formula & space group & method & hole mass [m₀] \\
\hline
Ga$_{2}$CdSe$_{4}$ & Fddd & ML-r2SCAN & 0.87 \\
Sn$_{3}$O$_{4}$ & Pbam & ML-r2SCAN & 1.03 \\
PdSrF$_{6}$ & P3m1 & ML-r2SCAN & 6.5 \\
TaTiInO$_{6}$ & P$\bar{3}$1c & ML-r2SCAN & 2.62 \\